Estimated by a model fitted to DFT

La(0001) (P6<sub>3</sub>/mmc) on Rb<sub>2</sub>Se(111) (Fm-3m)
functional: estimated r²SCAN+rVV10
remark: this method failed a lab check: work of separation
interfacial work of separation: 0.45 J m⁻²

Ag(001)/SiC(10−10) (4H structure) stack
functional: estimated r²SCAN+rVV10
remark: this method failed its lab check
interfacial work of separation: 2.12 J m⁻²

LaRu<sub>2</sub>(100) (Fd-3m) on PdSe<sub>2</sub>(001) (Pbca)
functional: estimated r²SCAN+rVV10
remark: this method failed a lab check: work of separation
interfacial work of separation: 2.81 J m⁻²

NbAs<sub>2</sub>(20-1) (C2/m) on Mo<sub>3</sub>Te<sub>4</sub>(11-20) (R-3)
functional: estimated r²SCAN+rVV10
interfacial work of separation: 0.62 J m⁻²

Ti(0001)/BN(110) (zinc blende structure) stack
functional: estimated r²SCAN+rVV10
remark: this method failed its lab check
interfacial work of separation: 3.65 J m⁻²

Li<sub>2</sub>CN<sub>2</sub>(101) (I4/mmm) on MoSe<sub>2</sub>(0001) (P6<sub>3</sub>/mmc)
functional: estimated r²SCAN+rVV10
interfacial work of separation: 0.3 J m⁻²

PdSb<sub>2</sub>(100) (Pa-3) on In(001) (I4/mmm)
functional: estimated r²SCAN+rVV10
interfacial work of separation: 1.14 J m⁻²

Ba<sub>2</sub>CaWO<sub>6</sub>(110) (I4/m) on PrSF(001) (P4/nmm)
functional: estimated r²SCAN+rVV10
interfacial work of separation: 0.8 J m⁻²

NbN(10-10) (P-6m2) on WSe<sub>2</sub>(0001) (P6<sub>3</sub>/mmc)
functional: estimated r²SCAN+rVV10
remark: this method failed a lab check: work of separation
interfacial work of separation: 0.45 J m⁻²

Rh<sub>2</sub>P(110) (Fm-3m) on ZnGeN<sub>2</sub>(010) (Pna2<sub>1</sub>)
functional: estimated r²SCAN+rVV10
remark: this method failed a lab check: work of separation
interfacial work of separation: 2.19 J m⁻²

Bi<sub>2</sub>O<sub>2</sub>Se(112) (I4/mmm) on Ca<sub>3</sub>SiO(110) (Pnma)
functional: estimated r²SCAN+rVV10
interfacial work of separation: 1.71 J m⁻²

Pd<sub>4</sub>Se(110) (P-42<sub>1</sub>c) on Ru<sub>2</sub>Si(001) (Pnma)
functional: estimated r²SCAN+rVV10
interfacial work of separation: 3.77 J m⁻²

Co(110) (Fm-3m) on Hf<sub>2</sub>Si(211) (I4/mcm)
functional: estimated r²SCAN+rVV10
interfacial work of separation: 3.96 J m⁻²

Ta(110) (Im-3m) on TiB(210) (Pnma)
functional: estimated r²SCAN+rVV10
interfacial work of separation: 4.68 J m⁻²

Ni(110) (Fm-3m) on BiTi<sub>8</sub>O<sub>7</sub>(010) (Cmmm)
functional: estimated r²SCAN+rVV10
interfacial work of separation: 3.23 J m⁻²

La<sub>2</sub>O<sub>2</sub>Te(103) (I4/mmm) on InP(110) (F-43m)
functional: estimated r²SCAN+rVV10
interfacial work of separation: 0.64 J m⁻²